Machine-learning estimates, not calculations

{"compound": "3C-SiC", "system": "O on C's site next to interstitial Ni", "method": "ML-HSE06", "complex binding energy with E_F at the valence band's top [eV]": -0.69}